Estimated by a model fitted to DFT

ZB GaAs, chlorine–lithium defect pair (Cl_As–Li_i) / estimated HSE (remark: shallow levels aren't counted) / (-/+) defect level below the bottom of the conduction band 0.04 eV
wurtzite BeO (P63mc), Cl on O's site next to a vacancy of O / surrogate HSE (remark: shallow levels aren't counted) / (-/0) defect level below the bottom of the conduction band 2.37 eV
wurtzite AlN (P63mc), Ge on Al's site next to Mn on Al's site / ML-predicted HSE (remark: shallow levels aren't counted) / (2-/0) defect level above the top of the valence band 5.15 eV
wurtzite ZnO (P63mc), Sb on Zn's site next to interstitial Mn / ML-predicted HSE / pair binding energy (energy cost of separating the pair) for Sb_Zn^{+} + Mn_i^{0} + e⁻ → (Sb_Zn–Mn_i)^{0} 0.66 eV